Calculated results with some random noise added

Q: What does approximate HSE06 give for an O_i-O_i pair in zinc-blende Si0.5Ge0.5 (space group F-43m) (chemically ordered alloy)?
A: The binding energy (positive if they attract) (O_i(0) + O_i(0) → O_i–O_i(0)) is 1.19 eV.

Q: What does approximate HSE06 give for Si migration by the interstitial mechanism in YF3 (space group Pnma) (orthorhombic, charge 0)?
A: The migration barrier (along [0 1 0]) is 0.48 eV.

Task: estimate the approximate r²SCAN result for the tin–vacancy pair moving on the silicon sublattice in SiC (space group P6_3mc) (4H, q=0, unpaired electrons: 2).
Answer: migration barrier (within the (0 0 1) plane) 5.84 eV

Task: estimate the approximate HSE06 result for a Zn_Ga-C_As pair in cubic GaAs.
Answer: binding energy (positive if they attract) (between neutral defects) 0.41 eV

Q: What does approximate HSE06 give for a Mo_W-C_S pair in 2H-WS2 (space group P6_3/mmc)?
A: The binding energy (positive if they attract) (between neutral defects) is 0.1 eV.

Task: estimate the approximate r²SCAN result for the gold–vacancy pair moving on the nickel sublattice in NiSi2 (space group Fm-3m) (fluorite-type) (remark: In r2SCAN the search met a form with two or more host atoms on other elements' sites, 3.1 eV under the path's top).
Answer: migration barrier (in all three dimensions) 3.74 eV

Task: estimate the approximate r²SCAN result for ruthenium interstitial migration in ZrO2 (space group P2_1/c) (monoclinic, q=+4, unpaired electrons: 2).
Answer: migration barrier (along [1 0 1]) 2.55 eV

Q: What does approximate HSE06 give for a Sr_La-Si_La pair in hexagonal La2O3?
A: The binding energy (positive if they attract) (between neutral defects) is 4.63 eV.